Estimated by a model fitted to DFT

According to estimated r²SCAN+rVV10, P63/mmc TiSe(10-10) on P4/mmm CuAu(110) has a W_sep of 1.4 J/m^2.

At the estimated r²SCAN+rVV10 level, Pnma SrNbO3(100) on F-43m SiGe(110) (remark: this method failed a lab check: work of separation) shows a W_sep of 1.9 J/m^2.

According to estimated r²SCAN+rVV10, ErSb(100) deposited on β-W(110) has a W_sep of 2.7 J/m^2.

At the estimated r²SCAN+rVV10 level, Fd-3m HfW2(100) on P63mc Ru7B3(0001) shows a W_sep of 5.6 J/m^2.

At the estimated r²SCAN+rVV10 level, P21212 Pd7Se4(010) on I4/m Ti5Se4(110) shows a W_sep of 1.6 J/m^2.

At the estimated r²SCAN+rVV10 level, Tl(101̄0) deposited on ZrSi₂(001) shows a W_sep of 1.2 J/m^2.

According to estimated r²SCAN+rVV10, ScSe(100) deposited on KNdS₂(101̄4) (remark: this method failed a lab check: work of separation) has a W_sep of 0.5 J/m^2.

At the estimated r²SCAN+rVV10 level, PbS(100) deposited on La₂O₂S(0001) shows a W_sep of 0.5 J/m^2.

According to estimated r²SCAN+rVV10, RbLaO₂(0001) deposited on SrMg₂N₂(0001) has a W_sep of 0.3 J/m^2.

According to estimated r²SCAN+rVV10, Ta₂AlC(0001) deposited on LaGaO₃(110) (remark: this method failed a lab check: work of separation) has a W_sep of 2.6 J/m^2.

At the estimated r²SCAN+rVV10 level, Fm-3m TbAs(100) on I41/a BaWO4(001) (remark: this method failed a lab check: work of separation) shows a W_sep of 0.9 J/m^2.

At the estimated r²SCAN+rVV10 level, Immm K2PtS2(001) on Fm-3m SrF2(111) shows a W_sep of 0.3 J/m^2.

At the estimated r²SCAN+rVV10 level, RhSi(100) deposited on V₃S(100) shows a W_sep of 3.2 J/m^2.

According to estimated r²SCAN+rVV10, Mo₂B(211) deposited on ScAl₃(100) has a W_sep of 3.9 J/m^2.

According to estimated r²SCAN+rVV10, Ta₂C(101̄0) deposited on GeSe(100) (remark: this method failed a lab check: work of separation) has a W_sep of 2.8 J/m^2.

At the estimated r²SCAN+rVV10 level, W₅Si₃(110) deposited on Cu₃Sn(100) shows a W_sep of 3.3 J/m^2.

According to estimated r²SCAN+rVV10, YIr₂(110) deposited on ZrMo₂(110) has a W_sep of 6 J/m^2.

At the estimated r²SCAN+rVV10 level, Pm-3m ScAl3(110) on Fm-3m SrSe(100) (remark: this method failed a lab check: work of separation) shows a W_sep of 0.6 J/m^2.

At the estimated r²SCAN+rVV10 level, Pm-3m YAg(110) on R-3m CaCN2(01-12) (remark: this method failed a lab check: work of separation) shows a W_sep of 0.9 J/m^2.

At the estimated r²SCAN+rVV10 level, LiAlSi(110) deposited on SrS₂(001) shows a W_sep of 1.9 J/m^2.

At the estimated r²SCAN+rVV10 level, MoC(101̄0) deposited on Ni₃P(110) shows a W_sep of 3.4 J/m^2.

At the estimated r²SCAN+rVV10 level, Pd(111) deposited on K₂HgO₂(110) (remark: this method failed a lab check: work of separation) shows a W_sep of 1.1 J/m^2.

According to estimated r²SCAN+rVV10, Ru(101̄1) deposited on NiSi₂(110) has a W_sep of 4.5 J/m^2.

According to estimated r²SCAN+rVV10, NbGa₃(101) deposited on BaO(100) (remark: this method failed a lab check: work of separation) has a W_sep of 1 J/m^2.